compound, method, remark, electron barrier from In0.75Ga0.25As into In0.5Ga0.5Sb [eV]
"junction between InxGa1−xAs (x = 0.75) and InxGa1−xSb (x = 0.5), strained to GaSb (001)", ML-HSE06 with spin–orbit coupling, this method failed a lab check, 0.78